Task: estimate the ML-DFT (r2SCAN) result for B5CN4 [R3] (remark: without LO-TO splitting).
Answer: ω_max(Γ) 1271 cm^-1

Task: estimate the ML-DFT (r2SCAN) result for Pb3Ga3TaSi2O14 [P321] (remark: without LO-TO splitting).
Answer: ω_max(Γ) 992 cm^-1

Q: What does ML-DFT (r2SCAN) give for Cu2CoSe4 [Imma] (remark: without LO-TO splitting)?
A: The ω_max(Γ) is 276 cm^-1.

Task: estimate the ML-r²SCAN+rVV10 result for CaCeP2 (calcium cerium phosphide) [I4_1/amd] (remark: without LO-TO splitting).
Answer: ω_max(Γ) 290 cm^-1

Task: estimate the ML-DFT (r2SCAN) result for FeCo3Ge4 (iron cobalt germanide) [P4/mmm] (remark: without LO-TO splitting).
Answer: ω_max(Γ) 294 cm^-1

Q: What does ML-DFT (r2SCAN) give for La5AlSi2O13 [Pm] (remark: without LO-TO splitting)?
A: The ω_max(Γ) is 969 cm^-1.

Q: What does ML-DFT (r2SCAN) give for Zr5Si3P [P6_3/mcm] (remark: without LO-TO splitting)?
A: The ω_max(Γ) is 431 cm^-1.

Q: What does ML-r²SCAN+U give for B2HgSO6 [P-1] (remark: without LO-TO splitting)?
A: The ω_max(Γ) is 1582 cm^-1.

Q: What does ML-PBE0 give for HfMg2Cu2S3O2 [P-1] (remark: without LO-TO splitting)?
A: The ω_max(Γ) is 615 cm^-1.

Q: What does ML-DFT (r2SCAN) give for MgTa4IrI3O12 [P4_2nm] (remark: without LO-TO splitting)?
A: The ω_max(Γ) is 882 cm^-1.

Task: estimate the ML-r²SCAN+U result for Mg2TiO2(BO3) [P2_1/c] (remark: without LO-TO splitting).
Answer: ω_max(Γ) 1334 cm^-1

Q: What does ML-DFT (r2SCAN) give for Cr4Ni7Ge6 (chromium nickel germanide) [Im-3m] (remark: without LO-TO splitting)?
A: The ω_max(Γ) is 298 cm^-1.

Q: What does ML-PBE0 give for Cd3Si6O7(CN2)2N4 [P1] (remark: without LO-TO splitting)?
A: The ω_max(Γ) is 2186 cm^-1.

Task: estimate the ML-r²SCAN+U result for NiCu2SiO4 [Cm] (remark: without LO-TO splitting).
Answer: ω_max(Γ) 946 cm^-1

Q: What does ML-r²SCAN+rVV10 give for LaAl7Sb8 (lanthanum aluminum antimonide) [F-43m] (remark: without LO-TO splitting)?
A: The ω_max(Γ) is 327 cm^-1.

Task: estimate the ML-DFT (r2SCAN) result for AlBN2 [P2_1/c] (remark: without LO-TO splitting).
Answer: ω_max(Γ) 1438 cm^-1